The ML-estimated transverse speed of sound of Cu2Ga0.02Ge0.98Se3 takes the value 1.89 km/s.

The ML-estimated longitudinal sound velocity of Sr5CuSe4Cl4O12 takes the value 4.22 km/sec.